Formula & Symmetry & Method & Result \\
\hline
cubic YMgAu4 & F-43m, #216 & ML-DFT-r2SCAN & average linear thermal expansivity at T = 300 K 16.9 ppm/°C \\
tetragonal CoMgP4 & P4/mmm, #123 & ML-DFT-r2SCAN & average linear thermal expansivity at T = 300 K 9.6 ppm/°C \\
rhombohedral ordered BaMg1.5Zn0.5 & R-3m, #166 & ML-r2SCAN, quasi-harmonic to first order & average linear CTE at 300 K (r2SCAN) 22.6 ppm/°C \\
rhombohedral YMg2Co9 & R-3m, #166 & ML-r2SCAN, quasi-harmonic to first order & average linear CTE at 300 K (r2SCAN) 13.0 ppm/°C \\